Neural-network predictions for possibly hypothetical materials (not simulated directly):

Hf [P63/mmc], dilute Y solute by ML-r2SCAN → heat of solution from its element 0.6 eV
tin (Sn) [I41/amd], dilute Mn solute by ML-r2SCAN → heat of solution from its element 0.5 eV
face-centered cubic palladium, dilute Fe solute by ML-r2SCAN → heat of solution from its element -0.8 eV